A fitted model's guesses for possibly hypothetical materials.

| compound | symmetry | functional | result |
|---|---|---|---|
| TiAl3ZnPt2 | P63/mmc | ML-r2SCAN meta-GGA | plasma energy ħω_p 3.95 eV |
| BaSrCuSi | R3m | ML-r2SCAN meta-GGA | plasma energy ħω_p 2.58 eV |
| Co3Pd | P4/nmm | ML-r2SCAN meta-GGA | plasma energy ħω_p 6.50 eV |
| Zn4Ga12Ag15Ir3Au2 | C2/m | ML-r2SCAN meta-GGA | plasma energy ħω_p 4.68 eV |
| LaNiPt | Cmcm | ML-r2SCAN meta-GGA | plasma energy ħω_p 3.36 eV |
| Zn5TlP | P4/mmm | ML-r2SCAN meta-GGA | intraband plasma energy at the r2SCAN level 6.46 eV |
| Y5ZrZn4 | P4/mmm | ML-r2SCAN meta-GGA | plasma energy ħω_p 2.88 eV |
| Mg3RuO6 | R-3 | ML-r2SCAN meta-GGA | plasma energy ħω_p 1.01 eV |